A neutral Ge monovacancy (V_Ge) in SrGe2O5 [C2/c] (at the Ge-rich extreme) was studied in ML-r²SCAN, where its formation energy equals 8.90 eV.

Within ML-r²SCAN, a neutral O monovacancy (V_O) in Ca2TaAlH8C11O9 [P1] (at the O-rich extreme) is found to have a formation energy of 5.05 eV.

Within ML-r2SCAN+rVV10, a neutral Sn monovacancy (V_Sn) in GaSnIrS2 [Cm] (at the Sn-rich extreme) is found to have a formation energy of 3.16 eV.

Within ML-r²SCAN, a neutral Ge vacancy in Pd5Ge2O12 [C2/m] (Ge-rich) is found to have a formation energy of 6.41 eV.

Within ML-r²SCAN, a neutral Y monovacancy (V_Y) in Y6Pd5Au [Immm] (at the Y-rich extreme) is found to have a formation energy of 2.16 eV.

A neutral S vacancy in Ag2InAlSeS3 [P1] (S-rich) was studied in ML-r²SCAN, where its formation energy equals 2.35 eV.

Within ML-r²SCAN, a neutral Ti monovacancy (V_Ti) in TiRhAl5 [P4/mmm] (at the Ti-rich extreme) is found to have a formation energy of 1.69 eV.

Within ML-r²SCAN, a neutral N monovacancy (V_N) in Zn4P6N12Se [I-43m] (at the N-rich extreme) is found to have a formation energy of 3.95 eV.

Within ML-r²SCAN, a neutral Sc monovacancy (V_Sc) in Sc2Se2S [C2/m] (at the Sc-rich extreme) is found to have a formation energy of 7.31 eV.

Within ML-r²SCAN, a neutral Li monovacancy (V_Li) in Li2Al2Se3S [C2] (at the Li-rich extreme) is found to have a formation energy of 3.67 eV.

Within ML-r2SCAN+U, a neutral O monovacancy (V_O) in KLiMnP2O6 [P21] (at the O-rich extreme) is found to have a formation energy of 4.55 eV.

Within ML-r²SCAN, a neutral N monovacancy (V_N) in Sc2Zr4N3S3 [C2/c] (at the N-rich extreme) is found to have a formation energy of 3.98 eV.

A neutral N vacancy in Ti4TeN5 [I4/m] (N-rich) was studied in ML-r²SCAN, where its formation energy equals 0.69 eV.

A neutral Ru monovacancy (V_Ru) in AlHfRu [P4/nmm] (at the Ru-rich extreme) was studied in ML-r²SCAN, where its formation energy equals 2.67 eV.

A neutral Mn monovacancy (V_Mn) in MnO [Fm-3m] (at the Mn-rich extreme) was studied in ML-r²SCAN, where its formation energy equals 2.54 eV.

Within ML-r²SCAN, a neutral Tl monovacancy (V_Tl) in TlPuF6 [R-3] (at the Tl-rich extreme) is found to have a formation energy of 3.73 eV.

Within ML-r²SCAN, a neutral Si monovacancy (V_Si) in Ru7Si8 [P1] (at the Si-rich extreme) is found to have a formation energy of 2.26 eV.

A neutral N monovacancy (V_N) in Tl3CdN [Imma] (at the N-rich extreme) was studied in ML-r²SCAN, where its formation energy equals 0.10 eV.

Within ML-r²SCAN, a neutral Hf monovacancy (V_Hf) in Gd2HfS5 [I4122] (at the Hf-rich extreme) is found to have a formation energy of 8.47 eV.

A neutral In monovacancy (V_In) in Nb4InC2P [P-6m2] (at the In-rich extreme) was studied in ML-r²SCAN, where its formation energy equals 1.96 eV.

A neutral V vacancy in Ba2V3AgGe4 [P-4m2] (V-rich) was studied in ML-r²SCAN, where its formation energy equals 1.23 eV.

A neutral Te monovacancy (V_Te) in CsScTe2 [R-3m] (at the Te-rich extreme) was studied in ML-r2SCAN+rVV10, where its formation energy equals 3.82 eV.

Within ML-r2SCAN+rVV10, a neutral Te vacancy in SnZrTe4 [Cmc21] (Te-rich) is found to have a formation energy of 1.35 eV.

Within ML-r²SCAN, a neutral Ta monovacancy (V_Ta) in LaTa5Zn4 [P4/mmm] (at the Ta-rich extreme) is found to have a formation energy of 1.80 eV.